All values below are estimates from a machine-learned model of what the named method would give, not calculations or measurements. Some random noise has been added.

The ML-estimated r2SCAN+rVV10 data give the impurity-modified work of separation for an interface holding Mg at an areal density of 8.8 nm^-2 between Bi(0001) and ZrSiO4(101) (zircon type) (remark: this method failed a lab check: a work of adhesion's change between two substrates) as 1.3 J m-2.
In the ML-estimated r2SCAN description of Sc(0001) in contact with TiSi-terminated Ti5Si3(0001) (Mn5Si3 type) across an interface containing 10.5 O atoms per square nanometre (remark: not checked against measurements), the work of separation (relaxed, with the impurity staying on whichever surface gives the lower energy) is 1.6 J m-2.
Within ML-estimated r2SCAN, the work of separation (relaxed, with the impurity staying on whichever surface gives the lower energy) for NiSi2(110) (fluorite type) coated with TiN(001), with S at 7.3 atoms per nm² at the boundary (remark: not checked against measurements) comes to 0.7 J m-2.
The ML-estimated r2SCAN+rVV10 result for the work of separation (relaxed, with the impurity staying on whichever surface gives the lower energy) of a film of Ru(0001) on In2O3(0001) (corundum structure) with 1.1e15 atoms/cm² of F at the interface (remark: this method failed a lab check: a work of adhesion's change between two substrates) is 1.09 J m-2.
Here the work of separation after relaxation for Sr-terminated SrHfO3(101) (orthorhombic perovskite type) coated with Au(111), with F at 7.5 atoms per nm² at the boundary (remark: not checked against measurements) is given by ML-estimated r2SCAN as 0.46 J m-2.
ML-estimated r2SCAN predicts the relaxed separation work for the RuAl(110)-on-NbB(111) (CrB type) interface carrying S impurities at 1.1e15 cm⁻² (remark: not checked against measurements) to be 1.2 J m-2.
Checked the ML-estimated r2SCAN relaxed interfacial work of separation for Ir(111)/Pt-terminated PtCoO2(0001) (delafossite type) with 4.2 B atoms per square nanometre between film and substrate (remark: not checked against measurements) and got 4.64 J m-2.
ML-estimated r2SCAN puts the interfacial work of separation (both surfaces relaxed, impurity retained by the one that binds it more strongly) for an interface holding C at 0.44 monolayer coverage between Ta(110) and Al2O3(100) (β-gallia structure) (remark: not checked against measurements) at 0.51 J m-2.
The ML-estimated r2SCAN+rVV10 functional places the separation energy per unit area (after relaxation, impurity kept on the side that minimizes the energy) for an overlayer of Pd(001) on Sr-terminated SrSnO3(010) (orthorhombic perovskite type) with 13.8 atoms of Cl per square nanometre at the buried interface (remark: this method failed a lab check: a work of adhesion's change between two substrates) at about 0.90 J m-2.
For NiAl(110) bonded to WB(112) (α-MoB type) with an amount of Mn equivalent to 0.45 ML in between (remark: not checked against measurements), we find the ML-estimated r2SCAN interfacial work of separation (both surfaces relaxed, impurity retained by the one that binds it more strongly) to be about 3.3 J m-2.
Entry for the Ir(001)-on-ZrSiO4(100) (zircon type) interface carrying C impurities at 4.2e14 cm⁻² (remark: not checked against measurements): ML-estimated r2SCAN relaxed film-substrate work of separation = about 0.2 J m-2.
For MoSi2(001) (molybdenum disilicide type) covered first with 0.46 ML of H and then with Ag(111) (remark: not checked against measurements), the relaxed interfacial work of separation at the ML-estimated r2SCAN level of theory is 0.8 J m-2.
In the ML-estimated r2SCAN+rVV10 description of the W(110)/AlF3(01-12) (rhombohedral trifluoride type) boundary decorated with Cl impurities at 8.3e14 cm⁻² (remark: this method failed a lab check: a work of adhesion's change between two substrates), the separation energy per unit area (after relaxation, impurity kept on the side that minimizes the energy) is 0.37 J m-2.
In the case of the Cu(001)/Mo2C(111) (ζ-Fe2N type) stack with Cl at a dose of 4.1e14 cm^-2 between the layers (remark: not checked against measurements), the relaxed work of separation (cost per unit area of detaching the film, with the impurity on the more favourable face) from ML-estimated r2SCAN is about 0.6 J m-2.
What does ML-estimated r2SCAN+rVV10 give for the impurity-modified work of separation of an overlayer of Pd(111) on SiO2(101) (α-cristobalite structure) with F impurities at 1.2e15 cm⁻² at the buried interface (remark: this method failed a lab check: a work of adhesion's change between two substrates)? 0.9 J m-2.
Note that the ML-estimated r2SCAN impurity-modified work of separation for Ag(001) on HfO2(210) (polar orthorhombic hafnia structure) with a sheet density of 7.9e14 Si atoms per cm² trapped beneath the film (remark: not checked against measurements) is about 0.71 J m-2.
With ML-estimated r2SCAN+rVV10, the relaxed film-substrate work of separation for Cu(111) on ZnTiO3(0001) (ilmenite type) with 1.5 atoms of F per square nanometre between them (remark: this method failed a lab check: a work of adhesion's change between two substrates) is 1.17 J m-2.
